Calculated results with some random noise added

## monoclinic HfO2, In replacing a Hf atom next to a Sc atom occupying a Hf site
approximate HSE06 results
binding energy of the -2 complex: -0.39 eV